crystal	symmetry	case	theory	remark	result
LaCuSe2	No. 14	Cu_La, under the most favorable growth conditions for the defect	ML-r2SCAN with HSE06 band edges	further charges may be stable	defect formation energy at mid-gap 0.90 eV
CaAg2SiSe4	No. 23	Er_Ca, under the most favorable growth conditions for the defect	ML-r2SCAN+rVV10 with HSE06 band edges	further charges may be stable	defect formation energy at mid-gap 1.24 eV
SiC	No. 160	P_Si	an ML model of the study of a defect (r2SCAN, against HSE06's band edges)	further charges may be stable	energy of formation of the defect with the Fermi energy at the gap centre, in the growth limit that favours it -0.09 eV
BeInAl2AsSe3S	No. 1	O_Se	an ML model of the study of a defect (r2SCAN, against HSE06's band edges, with one trapped carrier's self-interaction removed)	further charges may be stable	energy of formation of the defect with the Fermi energy at the gap centre, in the growth limit that favours it 1.87 eV